Output of a DFT surrogate for known or invented materials (not first-principles results)

Formula; Symmetry; System; Functional; Result
BiAlO₃; Pna2₁, no. 33; (100) slab; ML-r2SCAN; NH₃ adsorption energy (r2SCAN) -1.2 eV
CdZn₄Se₈; F-43m, no. 216; (100) slab; an ML model of the study of adsorption in HSE06+D4 (starting from r²SCAN's structures); H adsorption energy (HSE06+D4) -0.3 eV
Ba₈Na₂Ti₄S₆O₁₁; Pmn2₁, no. 31; (010) slab; ML-RPBE; DFT (RPBE) adsorption energy for H* 0.4 eV
Sc₂Pd₅Cu; Pbam, no. 55; (010) slab; an ML model of the study of adsorption in HSE06+D4 (starting from r²SCAN's structures); energy of adsorption of CO from the D4-corrected HSE06 hybrid functional -1.8 eV
PbBi₁₅Mg₈S₃₂; Cm, no. 8; (001) slab; ML-RPBE; RPBE-calculated adsorption energy E_ads for CO -0.1 eV
NaPt₂H₂; I4/mmm, no. 139; (001) slab; ML-BEEF-vdW, on RPBE's structures; BEEF-vdW hydrogen adsorption energy E_ads -0.1 eV
ordered In₀.₈₇₅Al₀.₁₂₅As; F-43m, no. 216; (210) slab; an ML model of the study of adsorption in HSE06+D4 (starting from r²SCAN+rVV10's structures); O adsorption energy (HSE06+D4) 0.2 eV
CrYVTe4; Cm; (20-1) surface; ML-r2SCAN; adsorption energy E_ads of H at the r2SCAN level 0.4 eV
Y₂Ir₇; R-3m, no. 166; (0001) slab; ML-r2SCAN; adsorption energy E_ads of F at the r2SCAN level -1.7 eV
Mn₃Rh₄Ga; I4/mmm, no. 139; (105) slab; ML-RPBE; DFT (RPBE) adsorption energy for C* 1.7 eV
SrRu₂N₂; I4/mmm, no. 139; (001) slab; an ML model of the study of adsorption in HSE06+D4 (starting from r²SCAN's structures); H adsorption energy (HSE06+D4) -0.4 eV
Fe₅Mn; Cmmm, no. 65; (010) slab; ML-RPBE; RPBE-calculated adsorption energy E_ads for OH -0.8 eV
CuSi8PdPt6; P21/m; (101) surface; ML-RPBE; DFT (RPBE) adsorption energy for H* -0.6 eV
Hf₂GeC MAX phase; -; (10-10) slab; ML-BEEF-vdW, on RPBE's structures; E_ads of CO (BEEF-vdW) -1.1 eV
Li₁₅Mg₃N₇; P3m1, no. 156; (11-20) slab; ML-RPBE; DFT (RPBE) adsorption energy for H* -0.7 eV
Mg2Ir5ZnGe2; P4/mbm; (100) surface; ML-RPBE; DFT (RPBE) adsorption energy for H* -0.8 eV
K2Ni3As2Ir3; Pmm2; (103) surface; an ML model of the study of adsorption in HSE06 (starting from r²SCAN's structures); H₂O adsorption energy (HSE06) -0.7 eV
Mn₅Si₂B; I4/mcm, no. 140; (101) slab; ML-RPBE; DFT (RPBE) adsorption energy for C* 1.8 eV
W₂CSb; P6₃/mmc, no. 194; (10-10) slab; ML-r2SCAN; adsorption energy E_ads of H at the r2SCAN level -0.6 eV
Y2Rh2Pt; Immm; (100) surface; ML-RPBE; DFT (RPBE) adsorption energy for N* -0.3 eV
Ti5Ru4; I4/mmm; (116) surface; ML-r2SCAN; adsorption energy E_ads of O at the r2SCAN level -2.9 eV
Mg8CuB7Pt24; P-6m2; (0001) surface; ML-RPBE; DFT (RPBE) adsorption energy for H* -0.4 eV
Ru3SiRe2; Cmmm; (100) surface; ML-RPBE; DFT (RPBE) adsorption energy for O* -0.6 eV
PdAl₂O₄; Cm, no. 8; (101) slab; ML-r2SCAN; adsorption energy E_ads of Cl at the r2SCAN level -0.9 eV
GdCo3NiPt; Pmn21; (010) surface; an ML model of the study of adsorption in HSE06+D4 (starting from r²SCAN's structures); H adsorption energy (HSE06+D4) -0.9 eV
CeS₉Al₂; P4/mbm, no. 127; (001) slab; an ML model of the study of adsorption in HSE06+D4 (starting from r²SCAN+rVV10's structures); S adsorption energy (HSE06+D4) 0.8 eV
Ba₂PtAg₃; Fmmm, no. 69; (010) slab; ML-r2SCAN; adsorption energy E_ads of O at the r2SCAN level -0.6 eV
Ta₂WAu; Cmme, no. 67; (021) slab; an ML model of the study of adsorption in HSE06 (starting from r²SCAN+rVV10's structures); CO adsorption energy (HSE06) -2.5 eV
Gd₆Mg₂₃; Fm-3m, no. 225; (110) slab; ML-RPBE; RPBE-calculated adsorption energy E_ads for CH₃ 0.2 eV
Sc₂ReOs; Fm-3m, no. 225; (110) slab; ML-RPBE; DFT (RPBE) adsorption energy for H* -1.0 eV
Sr₂AlTiS₅; Cmc2₁, no. 36; (310) slab; ML-r2SCAN; adsorption energy E_ads of H at the r2SCAN level -0.1 eV
HfZr₅N₅; C2/m, no. 12; (010) slab; ML-BEEF-vdW, on RPBE's structures; E_ads of CO (BEEF-vdW) -3.0 eV